crystal & symmetry & functional & result \\
\hline
hexagonal Ir$_3$Zn & P$\bar{6}$m2 & ML-r2SCAN & reflectance (550 nm) 66.4 % \\
orthorhombic La$_2$AlIn & Amm2 & ML-r2SCAN & density 5.59 g/cm³ \\
monoclinic Sr$_2$Pd$_2$Si & C2/c & ML-r2SCAN & rms Fermi velocity 3.49 ×10⁵ m/s \\
trigonal Y$_3$In$_3$RuBr$_{13}$F$_3$ & P3 & ML-r²SCAN+rVV10 shifted to the HSE06 gap & predicted onset above band gap 0.148 eV \\